Estimates from a network trained on simulations (not simulated directly)

| Crystal | Symmetry | Method | Drude plasma energy ħΩ_p [eV] |
|---|---|---|---|
| Y₃PdGa₁₂ | #123 | ML-r2SCAN | 5.0 |
| SrLu₅O₈ | #83 | ML-r2SCAN | 2.2 |
| Ru₄MnGa₅ | #123 | ML-r2SCAN | 4.7 |
| Ni₉Sn₄B₂ | #121 | ML-r2SCAN | 2.9 |
| Y₂FeN₄ | #190 | ML-r2SCAN | 1.4 |
| Ag₈Al₂As | #12 | ML-r2SCAN | 5.5 |
| Ba₄AlBi₃ | #25 | ML-r2SCAN | 0.9 |
| RuOsB2 | P-6m2 | ML-r2SCAN | 6.0 |
| Mg2As3 | C2/m | ML-r2SCAN | 2.7 |
| Mg₁₅FeAg₁₈Ge₃ | #71 | ML-r2SCAN | 4.2 |
| Au₂ZrGa | #130 | ML-r2SCAN | 4.7 |
| La₇Rh₃ | #186 | ML-r2SCAN | 1.7 |